ML estimates for possibly hypothetical materials.

We ran ML-r²SCAN+rVV10 with HSE06 band edges on the Cu(110)/1L SnSe contact (remark: this method failed a lab check) and found that its barrier height Φ_Bn is 0.56 eV.
When the TaN(100)/1L α-In2Se3 (octahedral In down) contact is calculated with ML-r²SCAN+rVV10 with HSE06 band edges (remark: this method failed a lab check), the barrier height Φ_Bn is -0.29 eV.
We ran ML-r²SCAN+rVV10 with HSE06 band edges on the TiC(100)/1L ZrS2 contact (remark: this method failed a lab check) and found that its barrier height Φ_Bn is 0.30 eV.
When the Zr(0001)/1L MoS2 contact is calculated with ML-r²SCAN+rVV10 with HSE06 band edges (remark: this method failed a lab check), the barrier height Φ_Bn is 0.80 eV.
We ran ML-r²SCAN+rVV10 with HSE06 band edges on the ZrC(100)/1L WSSe (S side down) contact (remark: this method failed a lab check) and found that its barrier height Φ_Bn is 0.20 eV.
We ran ML-r²SCAN+rVV10 with HSE06 band edges on monolayer α-In2Se3 (tetrahedral In down) on HfTe2 (remark: this method failed a lab check) and found that its barrier height Φ_Bn is 0.91 eV.
We ran ML-r²SCAN+rVV10 with HSE06 band edges on the NiSi2(111)/1L WSSe (Se side down) contact (remark: this method failed a lab check) and found that its barrier height Φ_Bn is 1.13 eV.
We ran ML-r²SCAN+rVV10 with HSE06 band edges on the IrO2(110)/1L PtTe2 contact (remark: this method failed a lab check) and found that its barrier height Φ_Bn is 0.81 eV.
We ran ML-r²SCAN+rVV10 with HSE06 band edges on the Ir(111)/1L α-In2Se3 (tetrahedral In down) contact (remark: this method failed a lab check) and found that its barrier height Φ_Bn is 0.58 eV.
When the Al(110)/1L α-In2Se3 (octahedral In down) contact is calculated with ML-r²SCAN+rVV10 with HSE06 band edges (remark: this method failed a lab check), the barrier height Φ_Bn is -0.34 eV.
We ran ML-r²SCAN+rVV10 with HSE06 band edges on the IrTe2/1L PtS2 contact (remark: this method failed a lab check) and found that its barrier height Φ_Bn is 0.86 eV.
When monolayer α-In2Se3 (tetrahedral In down) on Mo(111) is calculated with ML-r²SCAN+rVV10 with HSE06 band edges (remark: this method failed a lab check), the barrier height Φ_Bn is 0.39 eV.
We ran ML-r²SCAN+rVV10 with HSE06 band edges on the Zn(0001)/1L α-In2Se3 (octahedral In down) contact (remark: this method failed a lab check) and found that its barrier height Φ_Bn is -0.52 eV.
When the TiN(100)/1L ZrSe3 contact is calculated with ML-r²SCAN+rVV10 with HSE06 band edges (remark: this method failed a lab check), the barrier height Φ_Bn is 0.34 eV.
We ran ML-r²SCAN+rVV10 with HSE06 band edges on the PdTe2/1L ZrS2 contact (remark: this method failed a lab check) and found that its barrier height Φ_Bn is 0.30 eV.
When the Sn(100)/1L SnSe contact is calculated with ML-r²SCAN+rVV10 with HSE06 band edges (remark: this method failed a lab check), the barrier height Φ_Bn is 0.72 eV.
We ran ML-r²SCAN+rVV10 with HSE06 band edges on the NiTe2/1L PtTe2 contact (remark: this method failed a lab check) and found that its barrier height Φ_Bn is 0.63 eV.
When monolayer GeS on Ir(111) is calculated with ML-r²SCAN+rVV10 with HSE06 band edges (remark: this method failed a lab check), the barrier height Φ_Bn is 1.02 eV.
We ran ML-r²SCAN+rVV10 with HSE06 band edges on the NbN(100)/1L GaTe contact (remark: this method failed a lab check) and found that its barrier height Φ_Bn is 0.28 eV.
When the PtTe/1L Sb2Te3 contact is calculated with ML-r²SCAN+rVV10 with HSE06 band edges (remark: this method failed a lab check), the barrier height Φ_Bn is 0.24 eV.
We ran ML-r²SCAN+rVV10 with HSE06 band edges on the 1T-TaS2/1L PtS2 contact (remark: this method failed a lab check) and found that its barrier height Φ_Bn is 0.96 eV.
When the Hf(0001)/1L WSSe (S side down) contact is calculated with ML-r²SCAN+rVV10 with HSE06 band edges (remark: this method failed a lab check), the barrier height Φ_Bn is 0.76 eV.
We ran ML-r²SCAN+rVV10 with HSE06 band edges on the TaS2/1L PtS2 contact (remark: this method failed a lab check) and found that its barrier height Φ_Bn is 1.71 eV.
When the Tl(10-10)/1L PdS2 contact is calculated with ML-r²SCAN+rVV10 with HSE06 band edges (remark: this method failed a lab check), the barrier height Φ_Bn is 0.43 eV.